Estimated by a model fitted to DFT

| crystal | space group | system | method | remark | result |
|---|---|---|---|---|---|
| quartz-type GeO2 | - | nearest-neighbor pair of a Na interstitial and P at a Ge site | ML-estimated HSE06 | shallow levels aren't counted | (+2/0) level measured from the valence band maximum 3.78 eV |
| polar orthorhombic HfO2 | - | Lu on Hf's site next to W on Hf's site | estimated HSE06 | shallow levels aren't counted | transition level above valence band (-5/-7) 5.9 eV |
| quartz (SiO2) | P3221 | Ga on O's site next to Nb on Si's site | ML-estimated HSE06 | shallow levels aren't counted | -1/-2 level, VBM-referenced 7.15 eV |
| monoclinic ZrO2 | - | C substituting for O adjacent to the Li interstitial | estimated HSE06 | shallow levels aren't counted | +1/-1 charge-state transition energy above the VBM 2.73 eV |
| TiO2 | P42/mnm | Lu_Ti–V_Ti pair in charge state -5, rutile | estimated HSE06 | - | rate-limiting migration barrier 2.11 eV |
| bixbyite In2O3 | Ia-3 | nearest-neighbor pair of an extra, interstitial nitrogen atom and a Co_i interstitial | ML-predicted HSE06 | - | complex binding energy for total charge +2 0.72 eV |
| MgO | Fm-3m | +2 state of mobile interstitial Cr, rock-salt | surrogate HSE06 | - | energy barrier for diffusion (excluding formation) 0.71 eV |
| alpha-GaN | - | nearest-neighbour configuration of Ca substituting for Ga and Sr occupying one Ga site | ML-predicted HSE06 | - | Fermi-level-dependent binding energy at the conduction band's bottom -0.49 eV |